Neural-network predictions for materials that may not exist (not first-principles results):

ML-r²SCAN run on (112)-oriented tetragonal Rh2TaGa surface [I4/mmm] finished: r2SCAN Ead(CO) = -1.73 eV
ML-RPBE run on (001)-oriented triclinic La4MgNi6Sb6Ru surface [P1] finished: H adsorption energy (RPBE) = -0.33 eV
ML-RPBE run on MgTi4VTh4N2 [R3m], (11-20) surface finished: H adsorption energy (RPBE) = -0.89 eV
ML-RPBE run on (131)-oriented monoclinic Pd2ZnSi2 surface [C2/m] finished: N adsorption energy (RPBE) = -0.02 eV